Approximate values from a learned model for real and hypothetical materials (not simulated directly).

Compound & Symmetry & System & Functional & Result \\
\hline
La2Sc5Al4SiPt2 & Cm & (001) surface & ML-RPBE & adsorption energy of CH3 by RPBE 0.27 eV \\
RuMn8 & I4/mmm & (301) face & an ML model of the study of adsorption in HSE06+D4 (starting from r²SCAN's structures) & adsorption energy of Cl by HSE06+D4 -1.97 eV \\
Cu2GeSe4 & I-42m & (101) surface & an ML model of the study of adsorption in HSE06+D4 (starting from r²SCAN's structures) & adsorption energy of H by HSE06+D4 -0.44 eV \\
ThNi2Si2 & P4/nmm & (112) surface & ML-RPBE & adsorption energy of S by RPBE -2.07 eV \\